Neural-network predictions for real and hypothetical materials (not calculations).

We ran ML-r²SCAN on Cu₅Zn₇Ga (space group Imm2, orthorhombic) and found that its degree of spin polarization of the current is 21 %.
When Ti₅Ca (space group Cmmm, orthorhombic) is calculated with ML-r²SCAN, the net magnetization is 0.001 μ_B/atom.